Estimates, from a fitted model

# ML-estimated κ_L [W/mK]; ML-estimated hardness [HV]
CsSe, 0.55, 64
F-43m Nb0.85Co0.9Mn0.1Sb, 3.8, 688
BaMg1.3Zn0.7Sb2, 2.1, 243
CuHgSe2, 1.0, 84
TiTeS, 3.7, 159
Pnma CoEuSi, 5.6, 532
SiTe3Ga, 1.5, 169
P-3m1 EuHg2Sb2, 0.9, 138
SnPd3P7, 7.4, 774
Pr0.9Co3.76Rh0.24Sb12, 1.9, 552
CdSb2Sn, 2.7, 220
Im-3 Ce0.91Os0.16Fe3.84Sb11.97, 1.5, 459
AgS2Sc, 1.4, 197
F-43m ZrCoGe, 8, 952
F-43m HoVSb, 6.5, 401
CeP12Rh4, 11, 1181
LiGeS2, 3.3, 241
PdRuSn6, 1.3, 295
NaTe2Y, 1.9, 138
Cu2Ga0.06Ge0.94Se3, 2.1, 259
BiNaSr, 1.3, 157
CrCoAs2, 6.1, 570
Ba0.276Zn0.644Fe4Sb12.04, 1.6, 444
Ga2Sb6Sr5, 1.0, 256
Al3Os, 5.5, 837
RuCoNi, 15, 205
KSe3Ta3, 3.0, 285
BiMgOSe, 2.0, 223
GeSbTe3, 0.75, 113
Yb0.94Fe4Sb10.863Bi1.207, 1.1, 398
F-43m TaNiSn, 4.8, 586
Ta0.81Rh0.04Co0.96Sb, 2.8, 770